Estimated by a model fitted to DFT

When hexagonal TiB2(0001) covered by orthorhombic CaAg(010) is calculated with ML-estimated r2SCAN+rVV10, the work of separation is 2.59 J/m².
When CrB-type TaB(001) covered by bcc Li(111) is calculated with ML-estimated r2SCAN+rVV10, the work of separation is 2.62 J/m².